Neural-network predictions (not simulated directly).

At the ML-DFT-r2SCAN level, a-Zn<sub>0.02</sub>Ge<sub>0.28</sub>Se<sub>0.7</sub> (remark: a learned potential made the glass) shows a static dielectric constant of 8.0.
According to ML-DFT-r2SCAN, a-Ti<sub>0.4</sub>Hf<sub>0.38</sub>Al<sub>0.22</sub>O<sub>1.89</sub> (remark: a learned potential made the glass) has a static dielectric constant of 19.7.
According to ML-DFT-r2SCAN, a-Sn<sub>0.91</sub>In<sub>0.09</sub>O<sub>x</sub> (remark: a learned potential made the glass) has a static dielectric constant of 14.8.
At the ML-DFT-r2SCAN level, amorphous La63Ta31Hf6 oxide (remark: a learned potential made the glass) shows a static dielectric constant of 22.8.
According to ML-DFT-r2SCAN, a-N-H-Si-B (26 at.% H, 26 at.% Si and 17 at.% B, balance N, 2.051 g/cc) (remark: a learned potential made the glass) has a static dielectric constant of 6.74.
According to ML-DFT-r2SCAN, a-Y<sub>0.44</sub>Sn<sub>0.09</sub>Te<sub>0.26</sub>Se<sub>0.21</sub> (remark: a learned potential made the glass) has a static dielectric constant of 20.6.
According to ML-DFT-r2SCAN, a-Ga<sub>0.49</sub>Sn<sub>0.33</sub>Al<sub>0.12</sub>Zn<sub>0.06</sub>O<sub>1.635</sub> (remark: a learned potential made the glass) has a static dielectric constant of 12.5.
According to ML-DFT-r2SCAN, a-Ge<sub>0.34</sub>Se<sub>0.21</sub>S<sub>0.45</sub> (remark: a learned potential made the glass) has a static dielectric constant of 6.89.
According to ML-DFT-r2SCAN, amorphous Sc53Si47 oxide (remark: a learned potential made the glass) has a static dielectric constant of 10.4.
According to ML-DFT-r2SCAN, amorphous Bi66Fe34 oxynitride with 40% N (remark: a learned potential made the glass) has a static dielectric constant of 25.5.
According to ML-DFT-r2SCAN, amorphous Ti50Al34Si16 oxide (remark: a learned potential made the glass) has a static dielectric constant of 14.4.
At the ML-DFT-r2SCAN level, a-Ge<sub>0.45</sub>Si<sub>0.14</sub>Te<sub>0.05</sub>Se<sub>0.36</sub> (remark: a learned potential made the glass) shows a static dielectric constant of 16.8.
According to ML-DFT-r2SCAN, amorphous aluminum boron zirconium oxynitride (B/(Al+B+Zr) = 0.32, Zr/(Al+B+Zr) = 0.13, N/(N+O) = 0.44) (remark: a learned potential made the glass) has a static dielectric constant of 10.1.
According to ML-DFT-r2SCAN, amorphous Ga49Ba27Zn20Lu4 oxide (remark: a learned potential made the glass) has a static dielectric constant of 12.5.
According to ML-DFT-r2SCAN, amorphous Ir51La49 oxide (remark: a learned potential made the glass) has a static dielectric constant of 19.3.
At the ML-DFT-r2SCAN level, a-Si<sub>0.55</sub>Nb<sub>0.4</sub>La<sub>0.05</sub>O<sub>2.175</sub> (remark: a learned potential made the glass) shows a static dielectric constant of 9.0.